{"compound": "a-TaLuScOx (Ta:Lu:Sc = 73:22:5)", "method": "ML-r2SCAN with HSE06's shift", "remark": "a learned potential made the glass; this method failed a lab check", "estimated Tauc gap [eV]": 4.8}
{"compound": "a-In–Ge–Se–S (8 at.% In, 55 at.% Ge, 15 at.% Se and 22 at.% S)", "method": "ML-r2SCAN with HSE06's shift", "remark": "a learned potential made the glass; this method failed a lab check", "estimated Tauc gap [eV]": 0.5}
{"compound": "amorphous Zr27Te38Se35", "method": "ML-r2SCAN with HSE06's shift", "remark": "a learned potential made the glass; this method failed a lab check", "estimated Tauc gap [eV]": 1.2}
{"compound": "a-Si-Al-O-N (cation ratio Si:Al = 82:18, N/(N+O) = 0.2)", "method": "ML-r2SCAN with HSE06's shift", "remark": "a learned potential made the glass; this method failed a lab check", "estimated Tauc gap [eV]": 5.9}
{"compound": "a-AlSiMgOx (Al:Si:Mg = 48:31:21)", "method": "ML-r2SCAN with HSE06's shift", "remark": "a learned potential made the glass; this method failed a lab check", "estimated Tauc gap [eV]": 5.8}
{"compound": "amorphous Si69Ta31 oxide", "method": "ML-r2SCAN with HSE06's shift", "remark": "a learned potential made the glass; this method failed a lab check", "estimated Tauc gap [eV]": 5.3}
{"compound": "a-HfScZrSiOx (Hf:Sc:Zr:Si = 57:19:16:8)", "method": "ML-r2SCAN with HSE06's shift", "remark": "a learned potential made the glass; this method failed a lab check", "estimated Tauc gap [eV]": 5.4}
{"compound": "amorphous zinc zirconium oxide (Zr/(Zn+Zr) = 0.18)", "method": "ML-r2SCAN with HSE06's shift", "remark": "a learned potential made the glass; this method failed a lab check", "estimated Tauc gap [eV]": 3.0}
{"compound": "a-Ta–Si–Te (28 at.% Ta, 42 at.% Si and 30 at.% Te)", "method": "ML-r2SCAN with HSE06's shift", "remark": "a learned potential made the glass; this method failed a lab check", "estimated Tauc gap [eV]": 1.6}
{"compound": "a-Si-Al-Y-O-N (cation ratio Si:Al:Y = 44:32:24, N/(N+O) = 0.05)", "method": "ML-r2SCAN with HSE06's shift", "remark": "a learned potential made the glass; this method failed a lab check", "estimated Tauc gap [eV]": 5.9}
{"compound": "amorphous Si95La5 oxynitride with 16% N", "method": "ML-r2SCAN with HSE06's shift", "remark": "a learned potential made the glass; this method failed a lab check", "estimated Tauc gap [eV]": 5.8}
{"compound": "a-Ag–Ge–As–S (55 at.% Ag, 6 at.% Ge, 17 at.% As and 22 at.% S)", "method": "ML-r2SCAN with HSE06's shift", "remark": "a learned potential made the glass; this method failed a lab check", "estimated Tauc gap [eV]": 1.0}
{"compound": "a-Si-W-Y-O-N (cation ratio Si:W:Y = 64:19:17, N/(N+O) = 0.69)", "method": "ML-r2SCAN with HSE06's shift", "remark": "a learned potential made the glass; this method failed a lab check", "estimated Tauc gap [eV]": 3.5}
{"compound": "amorphous Ge16Te70Se14", "method": "ML-r2SCAN with HSE06's shift", "remark": "a learned potential made the glass; this method failed a lab check", "estimated Tauc gap [eV]": 0.7}
{"compound": "a-LaZrHfOx (La:Zr:Hf = 51:38:11)", "method": "ML-r2SCAN with HSE06's shift", "remark": "a learned potential made the glass; this method failed a lab check", "estimated Tauc gap [eV]": 5.2}
{"compound": "amorphous Si62B16Mg14Al8 oxynitride with 20% N", "method": "ML-r2SCAN with HSE06's shift", "remark": "a learned potential made the glass; this method failed a lab check", "estimated Tauc gap [eV]": 5.8}
{"compound": "amorphous Nb61Ti27Ta12 oxide", "method": "ML-r2SCAN with HSE06's shift", "remark": "a learned potential made the glass; this method failed a lab check", "estimated Tauc gap [eV]": 4.1}
{"compound": "amorphous Ge54In19S27", "method": "ML-r2SCAN with HSE06's shift", "remark": "a learned potential made the glass; this method failed a lab check", "estimated Tauc gap [eV]": 0.4}
{"compound": "Ta–Al metallic glass (82 at.% Ta and 18 at.% Al)", "method": "ML-r2SCAN with HSE06's shift", "remark": "a learned potential made the glass; this method failed a lab check", "estimated Tauc gap [eV]": 2.8}
{"compound": "a-ZrLaTiOx (Zr:La:Ti = 42:29:29)", "method": "ML-r2SCAN with HSE06's shift", "remark": "a learned potential made the glass; this method failed a lab check", "estimated Tauc gap [eV]": 4.5}
{"compound": "a-WAlLaYOx (W:Al:La:Y = 51:24:14:11)", "method": "ML-r2SCAN with HSE06's shift", "remark": "a learned potential made the glass; this method failed a lab check", "estimated Tauc gap [eV]": 4.4}
{"compound": "a-Pb–Ge–Si (52 at.% Pb, 17 at.% Ge and 31 at.% Si)", "method": "ML-r2SCAN with HSE06's shift", "remark": "a learned potential made the glass; this method failed a lab check", "estimated Tauc gap [eV]": 0.8}
{"compound": "a-HfYAlZrOx (Hf:Y:Al:Zr = 56:24:17:3)", "method": "ML-r2SCAN with HSE06's shift", "remark": "a learned potential made the glass; this method failed a lab check", "estimated Tauc gap [eV]": 5.5}
{"compound": "amorphous Ga42Hf34Ta24 oxide", "method": "ML-r2SCAN with HSE06's shift", "remark": "a learned potential made the glass; this method failed a lab check", "estimated Tauc gap [eV]": 4.9}
{"compound": "a-In–Sb–Te (15 at.% In, 7 at.% Sb and 78 at.% Te)", "method": "ML-r2SCAN with HSE06's shift", "remark": "a learned potential made the glass; this method failed a lab check", "estimated Tauc gap [eV]": 0.6}
{"compound": "amorphous silicon hafnium oxide (Si₀.₉₂Hf₀.₀₈O₂)", "method": "ML-r2SCAN with HSE06's shift", "remark": "a learned potential made the glass; this method failed a lab check", "estimated Tauc gap [eV]": 6.8}
{"compound": "amorphous Ni65Nb20Ba15 oxide", "method": "ML-r2SCAN with HSE06's shift", "remark": "a learned potential made the glass; this method failed a lab check", "estimated Tauc gap [eV]": 4.1}
{"compound": "a-In–Sb–Te–Se (33 at.% In, 40 at.% Sb, 6 at.% Te and 21 at.% Se)", "method": "ML-r2SCAN with HSE06's shift", "remark": "a learned potential made the glass; this method failed a lab check", "estimated Tauc gap [eV]": 0.3}
{"compound": "a-Si–Sb–Te (5 at.% Si, 19 at.% Sb and 76 at.% Te)", "method": "ML-r2SCAN with HSE06's shift", "remark": "a learned potential made the glass; this method failed a lab check", "estimated Tauc gap [eV]": 0.6}
{"compound": "a-HfZrSrOx (Hf:Zr:Sr = 51:35:14)", "method": "ML-r2SCAN with HSE06's shift", "remark": "a learned potential made the glass; this method failed a lab check", "estimated Tauc gap [eV]": 5.3}
{"compound": "amorphous Sb79Ga17Ta4 oxide", "method": "ML-r2SCAN with HSE06's shift", "remark": "a learned potential made the glass; this method failed a lab check", "estimated Tauc gap [eV]": 3.0}
{"compound": "amorphous Si56K29P15 oxide", "method": "ML-r2SCAN with HSE06's shift", "remark": "a learned potential made the glass; this method failed a lab check", "estimated Tauc gap [eV]": 6.6}